Output of a DFT surrogate for known or invented materials (not first-principles results)

ML-r2SCAN predicts that CaYAuSe₃ (space group Cmcm) has a hole mass of 0.70 m_e.

ML-r2SCAN gives BeC/a-HfO₂ (remark: a learned potential made the glass) a unrelaxed work of separation of 2.99 J/m².

ML-r2SCAN+rVV10 predicts that monolayer GeSe on Ag(111) has a unrelaxed work of separation of 0.88 J/m².

ML-r2SCAN+rVV10 predicts that the Cs₃Ru₂Cl₉(112̄0) surface (space group P6₃/mmc) has an ionization potential of 4.94 eV.

ML-r2SCAN+rVV10 predicts that P63/mmc Er(0001) on Pm-3m PrCd(111) (remark: this method failed a lab check) has a work of separation of 2.14 J/m².

ML-r2SCAN+rVV10 gives Hf₇Br₁₂Cl (space group Ama2) a mean electron mass of 2.58 electron masses.

ML-HSE06 gives Rb3OsTa2O6(BO3)2 (space group Ima2) a predicted band gap of 2.20 eV.

ML-HSE06 gives Ag2MgTiS4 (space group I-42m) an electronic permittivity of 5.85.

ML-r2SCAN+rVV10 gives monolayer PtS2 on Sb(0001) a unrelaxed work of separation of 0.26 J/m².

ML-HSE06+SOC gives the Ga₀.₂₅Al₀.₇₅As/Ga₀.₉₃₇₅Al₀.₀₆₂₅As interface, strained to GaAs (001) (remark: this method failed a lab check) a hole barrier from the first layer into the second of -0.40 eV.

ML-HSE06 gives the Pd(O₂)F₃(102̄) surface (space group P2/m) (from the bulk band edges) an ionization potential of 9.06 eV.

ML-r2SCAN gives the Zr₁₂V₃Mo₃C₁₆(011̄2) surface (space group P3m1) a surface energy of 1.95 J/m².

ML-r2SCAN+rVV10 predicts that Cs₂MgF₄ (space group I4/mmm) has a predicted band gap of 7.18 eV.

ML-r2SCAN+rVV10 predicts that La(111) on MgAl₂O₄(001) (remark: this method failed a lab check) has a work of separation of 0.94 J/m².

ML-r2SCAN predicts that La₃Al₉Ga₃Au₄ (space group Ccce) has a bulk modulus of 94 GPa.

ML-r2SCAN predicts that the BeTe(110)/NbC interface has an interface energy of 1.03 J/m².